Predictions of a model fitted to DFT for possibly hypothetical materials:

With ML-HSE, we obtain for Ni2Fe3Mo(AsO4)6 in R3 a predicted E_g of 2.77 eV.

With ML-r²SCAN+rVV10, we obtain for Pt(001)/TaC(110) (remark: this method failed a lab check) an interfacial cleavage energy of 4.96 J m-2.

With ML-r²SCAN+rVV10, we obtain for melt-quenched amorphous Zr–Hf–Si–O (23.7 at.% Zr, 7 at.% Hf, 2.7 at.% Si and 66.7 at.% O) (remark: a learned potential made the glass) an energy of formation from the elements of -3.62 eV per atom.

Calculations on amorphous Al2Mg2O5 on SiGe with ML-r²SCAN with hybrid band edges (remark: a learned potential made the glass; this method failed a lab check) yield a conduction band offset E_c(Al₂Mg₂O₅) − E_c(SiGe) of 2.01 eV.

Calculations on the GaAs₁₋ₓSbₓ (x = 0.5)/InₓAl₁₋ₓAs (x = 0.9375) interface, (001) orientation, at the in-plane lattice constant of In₀.₃₇₅Al₀.₆₂₅As with ML-HSE06 + SOC (remark: this method failed a lab check) yield a valence band offset E_v(GaAs₀.₅Sb₀.₅) − E_v(In₀.₉₃₇₅Al₀.₀₆₂₅As) of 0.28 eV.

Calculations on AgPd(MoO₄)₂ in #2 with ML-r²SCAN yield a hole eff. mass of 3.4 m_0.

With ML-r²SCAN, we obtain for HfRu deposited on Si(001), with As segregated at the interface a specific interfacial energy of 0.94 J m-2.

With ML-r²SCAN+rVV10 with HSE06 band edges, we obtain for a Fe(110) contact to single-layer MoSe₂ (remark: this method failed a lab check) a barrier height Φ_Bn of 0.79 eV.

With ML-r²SCAN+rVV10, we obtain for Fm-3m Ir(111) on Fm-3m PbF2(111) (remark: this method failed a lab check) a work of separation (WoS) of 0.85 J m-2.

With ML-r²SCAN, we obtain for Ta₄GeSi₇ in #31 a shear modulus of 136 GPa.

With ML-r²SCAN with HSE06's shift, we obtain for melt-quenched amorphous Y–Al–Nb–O (28 at.% Y, 9.8 at.% Al, 1.6 at.% Nb and 60.6 at.% O) (remark: a learned potential made the glass; this method failed a lab check) a predicted optical band gap E_g from the Tauc plot of 4.91 eV.

With ML-r²SCANh, we obtain for Y₂AlN₃ in #15 a formation energy per atom of -1.71 eV per atom.

Calculations on InGaAl2O6 in C2/c with ML-r²SCAN+rVV10 yield a formation energy per atom of -2.60 eV per atom.

With ML-r²SCAN, we obtain for Rb₂NaVSe₄ in #70 an electronic contribution to the dielectric constant from r2SCAN of 4.26.

Calculations on the KₓAg₁₋ₓTaO₃ (x = 0.5)/SrₓCa₁₋ₓZrO₃ (x = 0.5) interface, (001) orientation, at the in-plane lattice constant of SrTiO₃ with an ML model of a dielectric-dependent hybrid + SOC (remark: this method failed a lab check) yield a conduction band offset E_c(Sr₀.₅Ca₀.₅ZrO₃) − E_c(K₀.₅Ag₀.₅TaO₃) of 1.88 eV.

Calculations on the K(Ba) defect in BaSi₇N₁₀ in #7 with ML-HSE (remark: further charges may be stable) yield a trap level E_t − E_v (0/−) of 0.71 eV.